Machine-learning estimates, not calculations

Nb<sub>3</sub>B<sub>4</sub>(001) covered by Ti<sub>2</sub>C(110); ML-estimated r²SCAN+rVV10; work of separation: 4.43 J/m²
Ag<sub>3</sub>Sn(100) covered by LaZn(110); ML-estimated r²SCAN+rVV10; work of separation: 1.87 J/m²
P6/mmm BaAg5(0001) on P63/mcm Ta5N6(0001); ML-estimated r²SCAN+rVV10; work of separation: 1.95 J/m²
YCo<sub>5</sub>(10-10) covered by MnPt(001); ML-estimated r²SCAN+rVV10; work of separation: 4.34 J/m²